Properties predicted by machine learning for real and hypothetical materials

| Formula | Symmetry | System | Theory | Remark | (1+/0) level relative to the valence band maximum [eV] |
|---|---|---|---|---|---|
| Bi2NiO6 | P42/mnm | interstitial Ni | ML-HSE06 | further charges may be stable | 0.90 |
| NbLiO2 | R3m | Au incorporated on the O sublattice (Au_O) | ML-r²SCAN with HSE06 band edges | further charges may be stable | 0.50 |
| LaSrAsSe | R3m | Ge incorporated on the La sublattice (Ge_La) | ML-DD-RSH-CAM | further charges may be stable | 0.76 |
| AlGeO3 | P-31m | C incorporated on the O sublattice (C_O) | ML-r²SCAN with HSE06 band edges | further charges may be stable | 1.68 |